crystal; symmetry; functional; remark; result
CaMg2Se3; Cc; ML-r²SCAN; -; r2SCAN high-frequency relative permittivity 4.11
ordered HfSi2.5Sn0.5; Pbam; ML-r²SCAN; -; plasma energy 4.40 eV
CaCuIn6; P4/mmm; ML-LDA; -; modulus of rigidity 16.1 GPa
RhSbO4; P2/c; ML-r²SCAN; -; estimated band gap Eg 0.80 eV
amorphous Si26Te47Se27; -; ML-r2SCAN with HSE06's shift; "a learned potential made the glass; this method failed a lab check"; estimated Tauc gap 1.20 eV
Mg2NiPt9; P4/mmm; ML-r²SCAN; -; plasma energy 4.62 eV
AuIn3O6(001) surface; P-1; ML-r²SCAN; -; ionization potential 6.75 eV
Cmcm HfGe2(010) on P-3m1 Mg3Sb2(0001); -; ML-r2SCAN+rVV10 with HSE06 band edges; this method failed a lab check; n-type Schottky barrier 0.04 eV
amorphous Ge–As (3 at.% Ge and 97 at.% As); -; ML-r2SCAN+rVV10; a learned potential made the glass; formation energy per atom (E_form) 0.09 eV/atom
Cd0.5Mg0.5S0.4375Se0.5625/In0.25Al0.5625Ga0.1875As0.5625Sb0.4375 heterojunction, pseudomorphic on GaSb(001); -; ML-HSE06 with spin–orbit coupling; this method failed a lab check; ΔEv (first layer relative to the second layer) -1.56 eV
amorphous B70P16Ca14 oxide; -; ML-r2SCAN+rVV10; a learned potential made the glass; formation energy per atom (E_form) -2.63 eV/atom
Mg3NiO4; P4/mmm; ML-r2SCAN+U; -; estimated band gap Eg 3.86 eV
MgBeSe2; I-42d; ML-HSE; -; estimated band gap Eg 3.71 eV
amorphous Si58Y42 oxynitride with 40% N; -; an ML model of a learned potential; -; volumetric mass density 3.93 g/cm3
Ca6ZrO8; Fm-3m; ML-r2SCAN, quasi-harmonic to first order; -; r²SCAN orientation-averaged coefficient of linear thermal expansion at room temperature 11.1 ×10⁻⁶ K⁻¹
Sc3SeBr7; P3m1; ML-r2SCAN+rVV10; -; me* 2.13 m_0
Ag2ZnPtS4; P2/c; ML-r2SCAN+rVV10; -; ΔHf -0.36 eV/atom
amorphous Si68W15H17 at 2.344 g/cm³; -; ML-r²SCAN; a learned potential made the glass; DC dielectric constant 17.0
amorphous Al62Zr32Na6 oxide; -; ML-r2SCAN+rVV10; a learned potential made the glass; formation energy per atom (E_form) -3.35 eV/atom
amorphous Fe–Si–P (11 at.% Fe, 53 at.% Si and 36 at.% P); -; ML-r²SCAN; a learned potential made the glass; volumetric mass density 3.60 g/cm3
MgPd(110)/GaP(110); -; ML-r2SCAN+rVV10 with HSE06 band edges; this method failed a lab check; n-type Schottky barrier 1.19 eV
La2CoIrB2N2; P-4m2; ML-r²SCAN; -; modulus of rigidity 82 GPa
amorphous Si72N28 oxynitride with 29% N; -; ML-r²SCAN; a learned potential made the glass; DC dielectric constant 6.27
amorphous silicon aluminum oxynitride (Si0.77Al0.23O0.498N0.925); -; ML-r2SCAN+rVV10; a learned potential made the glass; volumetric mass density 2.93 g/cm3
2L-AcTe2Se; -; ML-r2SCAN+rVV10; this method failed a lab check; work of separation 0.361 J m⁻²
film of AuSn(10-10) on Rh2O3(001); -; ML-r2SCAN+rVV10; this method failed a lab check; work of separation 1.95 J m⁻²
NbIr on O-terminated diamond(111); -; ML-r2SCAN with HSE06 band edges; this method failed a lab check; n-type Schottky barrier 3.78 eV
MgZn2Se2S; Cmc21; ML-HSEsol; -; ΔHf -1.09 eV/atom
1L MoSSe (S side down) supported on HfSiS; -; ML-r2SCAN+rVV10; -; Wad (unrelaxed) 0.30 J m⁻²
NaxAg1−xTaO3 (x = 0.5)/CaSnO3 heterojunction, pseudomorphic on AgNbO3(001); -; an ML model of a dielectric-dependent hybrid with spin–orbit coupling; this method failed a lab check; ΔEv (first layer relative to the second layer) 1.20 eV
amorphous Sn–Si–B (9 at.% Sn, 76 at.% Si and 15 at.% B); -; ML-r²SCAN; a learned potential made the glass; volumetric mass density 4.05 g/cm3
K2LiGaSiAs3; Ibam; ML-r2SCAN+rVV10; -; modulus of rigidity 19.1 GPa